Machine-learning estimates, not calculations

Task: estimate the ML-HSE06 hybrid DFT result for a defect pair of substitutional phosphorus on the silicon site and substitutional bromine on the silicon site in 3C-carborundum (F-43m).
Answer: binding energy of the complex (isolated defects minus complex) for Br_{Si}^{3+} + P_{Si}^{+} ⇌ (Br_{Si}–P_{Si})^{4+} -1.45 eV

Q: What does ML-HSE06 hybrid DFT give for a defect pair of interstitial hydrogen and substitutional nickel on the hafnium site in monoclinic hafnium(IV) oxide (P2_1/c)?
A: The binding energy of the complex (isolated defects minus complex) for Ni_{Hf}^{2-} + H_{i}^{+} ⇌ (Ni_{Hf}–H_{i})^{-} is 1.26 eV.

Q: What does ML-predicted HSE06 hybrid DFT give for a defect pair of substitutional lutetium on the gallium site and substitutional cadmium on the gallium site in hexagonal gallium mononitride?
A: The binding energy of the complex (isolated defects minus complex) for EF at the VBM is 0.06 eV.

Q: What does estimated HSE06 hybrid DFT give for a defect pair of a substitutional gallium atom and a substitutional boron atom in elemental silicon-I (remark: shallow levels aren't counted)?
A: The E_CBM - E(-/2-) is 0.7 eV.

Q: What does ML-HSE06 hybrid DFT give for germanium diffusing interstitially in cuprite red copper oxide (2+ charge state)?
A: The migration barrier is 0.55 eV.

Task: estimate the ML-estimated HSE06 hybrid DFT result for a defect pair of substitutional arsenic on the oxygen site and substitutional silver on the silicon site in quartz (silicon(IV) oxide) (P3_221).
Answer: binding energy of the complex (isolated defects minus complex) for EF at the VBM 7.31 eV

Task: estimate the ML-estimated HSE06 hybrid DFT result for Al on Hf's site next to Be on Hf's site in HfZrO4 (Pc) (an ordered alloy).
Answer: binding energy of the complex (isolated defects minus complex) for Al_{Hf}^{-} + Be_{Hf}^{0} ⇌ (Al_{Hf}–Be_{Hf})^{-} 1.21 eV

Q: What does surrogate HSE06 hybrid DFT give for a defect pair of interstitial iron and substitutional rhenium on the aluminum site in alpha-aluminum(III) oxide (remark: shallow levels aren't counted)?
A: The E(0/-) - E_VBM is 6.42 eV.

Task: estimate the surrogate HSE06 hybrid DFT result for Cl on O's site next to W on Zr's site in monoclinic ZrO2 (P21/c) (remark: shallow levels aren't counted).
Answer: E(-/2-) - E_VBM 5 eV

Q: What does ML-HSE06 hybrid DFT give for a defect pair of substitutional antimony on the indium site and substitutional lithium on the indium site in c-diindium trioxide (remark: shallow levels aren't counted)?
A: The E(2+/+) - E_VBM is 0.41 eV.

Task: estimate the ML-predicted HSE06 hybrid DFT result for a defect pair of substitutional phosphorus on the zinc site and substitutional copper on the zinc site in wurtzite zinc monoxide (remark: shallow levels aren't counted).
Answer: E(2+/+) - E_VBM 1.89 eV

Q: What does ML-estimated r2SCAN meta-GGA give for phosphorus-vacancy-assisted migration of phosphorus-site fluorine in zinc blende gallium monophosphide (1- charge state)?
A: The migration barrier is 2.69 eV.